Estimates, from a fitted model

For each compound: ML-estimated energy gap [eV]; ML-estimated highest optical mode frequency [cm⁻¹]; ML-estimated formation enthalpy [eV/at.]; ML-estimated volume modulus [GPa]
K2HfBr6, 3.9 231 -1.89 14.0
Sn₃NaCs₃Se₈, 2.1 268 -0.92 14.5
RbPb₀.₇₁Eu₀.₂₉I₃, 1.9 130 -1.29 13.3
ZnAg₂Sn₀.₉₉Ge₀.₀₁S₄, 2.0 356 -0.49 55
Sm₀.₆Tb₁.₄Se₃, 1.4 214 -2.12 71
ZnGeGaAs3, 1.1 284 -0.28 71
Y₂Sm₂CaP₂O₁₀, 5.1 945 -3.51 122
AlTbSeBr₄, 3.5 401 -1.75 17.6
YbTiI5O16 [P21/c], 3.2 898 -1.09 39.2
Ba2InPSe5, 2.2 378 -1.30 40.1
BaLi₁.₉Na₀.₁SnSe₄ [I4̄2m], 2.2 352 -1.31 31.2
TaTbCa₂S₆, 1.5 396 -1.95 70
Sr₅Si₂As₆, 1.2 405 -1.02 47.4
CsTb₉Cd₄S₁₈, 2.4 337 -1.93 66
Gd2ZnPdO6, 2.0 634 -2.47 174
Sr₀.₀₅Ba₁.₉₅ZnSe₃ [Pnma], 2.7 219 -1.85 41.6
Pb0.89Sn0.11Se, 0.10 50.3 -0.49 52
HgPPtSeS3, 2.0 544 -0.34 35.1
MoLi₃O₄F, 4.8 971 -2.45 45.2
GaSe₃, 1.8 299 -0.48 23.4
InSb₀.₂₁As₀.₇₉, 0.21 218 -0.25 56
K2Ga3NaSe6, 2.6 290 -1.08 25.0
Hf₀.₃₂Ti₀.₆₈Se₂, 0.17 283 -1.28 39.4
CuAlSc₄Se₈, 1.3 365 -1.57 68
Ba3Sb2SnS8, 1.7 371 -1.29 35.1
Mn0.94Cd0.06Te, 1.7 192 -0.54 37.5
SrTi₀.₉₂Zr₀.₀₈O₃, 3.2 667 -3.48 168
B0.9979Fe0.0021N, 5.8 1191 -1.36 360
Ag₆Nb₃K₃As₂S₁₅, 2.0 442 -0.70 29.7
In₁.₁₃Ga₀.₈₇CuS₃.₅, 1.8 373 -0.73 61
MgAs₂, 1.6 313 -0.41 41.1
Yb2TiZnO6, 3.5 714 -3.25 175